Estimates, from a fitted model

compound | ML-estimated Debye θ [K]
Fe0.83Cu0.17 403
Ag2Cd3O14V4 321
LaSr0.95Ba0.05NiO4 395
Cd0.85Ag3.15 196
Yb4Ge7Bi6 184
Mn0.91Al0.09 443
IrLaP4Si2 356
Al2Pt3 293
AlIr5Sn2 260
La5Ge3Au (P63/mcm) 198
LaSb2Sn 216
Cd6LiSb6 168
Hf2O7Yb2 449
Ni0.98Zn0.02 461
B2MnPd2 361
GeHfIr 288
BaPdSb 196
B20SbMo4 839
AlHfIr2 306
Co2NbScSn2 354
H6HgHo 266
Na2ZnSn 233
Re3P7 557
Tm2Rh3Ge1.25W3.75 266